Estimated by a model fitted to DFT

Formula  Functional  Remark  Result
Ce(111)/TaN-terminated ε-TaN-structured TaN(11−21)  ML-r2SCAN+rVV10  this method has passed no lab check, and failed one on pairs that react  reversible work per unit area to separate the interface into two free surfaces 3.44 J/m²
P4/nmm LaCuOSe(102) on P4/nmm BiOI(001)  ML-r2SCAN+rVV10  -  work per unit area to separate the interface into two free surfaces 0.46 J/m²
P6/mmm SrPd$_{5}$(0001)/P4/mmm MnIr(101) interface  ML-r2SCAN+rVV10  -  work per unit area to separate the interface into two free surfaces 4.13 J/m²
P-4m2 InGaP$_{2}$(100) [zincblende (110)]/F-43m CdS(110) interface  ML-r2SCAN+rVV10  -  work per unit area to separate the interface into two free surfaces 1.44 J/m²
Pbcn Rh$_{2}$S$_{3}$(100)/Fm-3m GeTe(100) interface  ML-r2SCAN+rVV10  -  work per unit area to separate the interface into two free surfaces 1.2 J/m²
R32 Ni3S2(21-31) on Pn-3m SiC2N4(111)  ML-r2SCAN+rVV10  this method failed a lab check: work of separation  work per unit area to separate the interface into two free surfaces 0.64 J/m²
P4/mmm FePd(101)/I4/mmm La$_{2}$BiO$_{2}$(103) interface  ML-r2SCAN+rVV10  -  work per unit area to separate the interface into two free surfaces 1.65 J/m²
Fd-3m YNi$_{2}$(111)/Pm-3m YPt$_{3}$(111) interface  ML-r2SCAN+rVV10  -  work per unit area to separate the interface into two free surfaces 3.41 J/m²
Cmcm TaB(111) on Pm-3m ScPt(110)  ML-r2SCAN+rVV10  -  work per unit area to separate the interface into two free surfaces 3.69 J/m²
P-3m1 Ni$_{2}$In$_{3}$(01-11)/P-3m1 Ti$_{2}$O(01-11) interface  ML-r2SCAN+rVV10  -  work per unit area to separate the interface into two free surfaces 2.27 J/m²
Pna21 CdP2(010) on Fm-3m SrO(100)  ML-r2SCAN+rVV10  -  work per unit area to separate the interface into two free surfaces 0.54 J/m²
P-3m1 HfTe$_{2}$(0001)/Cmcm LaRh(010) interface  ML-r2SCAN+rVV10  -  work per unit area to separate the interface into two free surfaces 1.02 J/m²
P4$_{2}$/n Hf$_{3}$Ge(110)/Pnma NdRhO$_{3}$(100) interface  ML-r2SCAN+rVV10  this method failed a lab check: work of separation  work per unit area to separate the interface into two free surfaces 5.57 J/m²
Pm-3n Nb3Au(111) on Fm-3m Al(111)  ML-r2SCAN+rVV10  -  work per unit area to separate the interface into two free surfaces 3.39 J/m²
Pnma Nb$_{2}$C(100)/R-3m MoB$_{2}$(10-14) interface  ML-r2SCAN+rVV10  -  work per unit area to separate the interface into two free surfaces 3.36 J/m²
Fm-3m Be$_{2}$C(111)/R-3c Al$_{2}$O$_{3}$(0001) interface  ML-r2SCAN+rVV10  -  work per unit area to separate the interface into two free surfaces 1.37 J/m²
Im-3m Fe(111)/P6$_{3}$/mcm Ta$_{5}$N$_{6}$(0001) interface  ML-r2SCAN+rVV10  -  work per unit area to separate the interface into two free surfaces 2.68 J/m²
Im-3m Ta(111) on P-3m1 Mg3Sb2(10-11)  ML-r2SCAN+rVV10  this method failed a lab check: work of separation  work per unit area to separate the interface into two free surfaces 2.24 J/m²
Pnma LaRhO$_{3}$(110)/Fddd RuAl$_{2}$(101) interface  ML-r2SCAN+rVV10  -  work per unit area to separate the interface into two free surfaces 2.68 J/m²
P4$_{2}$/nmc HfO$_{2}$(001)/Amm2 BaTiO$_{3}$(100) interface  ML-r2SCAN+rVV10  -  work per unit area to separate the interface into two free surfaces 1.66 J/m²
Im-3m Na(100)/Pnma LaYO$_{3}$(100) interface  ML-r2SCAN+rVV10  this method failed a lab check: work of separation  work per unit area to separate the interface into two free surfaces 0.5 J/m²
Pm-3m UO$_{3}$(110)/R-3m CuAlO$_{2}$(01-12) interface  ML-r2SCAN+rVV10  -  work per unit area to separate the interface into two free surfaces 1.15 J/m²
Pm-3m TbZn(111) on P213 FeSi(110)  ML-r2SCAN+rVV10  this method failed a lab check: work of separation  work per unit area to separate the interface into two free surfaces 3.41 J/m²
Fm-3m Fe$_{3}$Si(110)/P4/nmm SrHCl(001) interface  ML-r2SCAN+rVV10  this method failed a lab check: work of separation  work per unit area to separate the interface into two free surfaces 0.43 J/m²